Estimates, from a fitted model

Columns: ML-estimated average atomic volume [Å³]; ML-estimated Debye temperature [kelvins]; ML-estimated bulk modulus [gigapascals]
CuHgNI = 23 149 44.0
K2GaSO4F3 [Pbcn, #60] = 14.6 324 32.9
Ag15As4Cl3O16 = 15.6 188 63
Er2W4O11 [C2/c] = 12.2 390 167
PH3Pb7Se3O16 = 15.3 208 39.1
BaDy2NiTe5 = 30 181 43.0
CeCoSiH [P4/nmm, #129] = 15.1 343 90
Cs2Ce(PO4)2 [I41/amd, #141] = 18.0 277 41.8
CsAuO2 = 24 142 27.3
SmRhSi = 19.3 254 116
Mo3P2O12 = 12.4 440 54
Rb3HfSb3S8 = 28 196 24.7
Nb3GaC = 14.9 385 192
LiMo3Cl2O14 = 14.6 285 28.1
Ge6Ru7Yb4 = 16.8 262 147
TmHSeO5 = 11.8 359 78
KAsSH2O3 = 15.0 262 20.6
Na24K3Sn3SbAs12 = 27 242 25.3
BaNbF7 = 14.5 285 41.0
BaCaO4P4Si4 = 17.9 383 55
Sm4Cr4Se11 = 22 259 81
SrLi2Ga2 = 22 277 33.8
CoSO3 = 11.8 430 75
Be2In2Se5 = 23 233 48.7
Mg0.99Ca0.01TiO3 [P4mm, #99] = 10.4 684 156
Si0.9Al0.1O1.972H0.016 = 13.1 625 74
SiNbSb = 18.0 457 143
LaAuSeO = 19.9 204 71
Cs2Rb4In2O5 = 24 183 32.9
MnSeO4·5H2O = 9.5 336 27.4
S4CrV4I2O2F4 [P21/c, #14] = 19.4 234 28.2
Ba3In4I10O31 = 16.6 218 33.9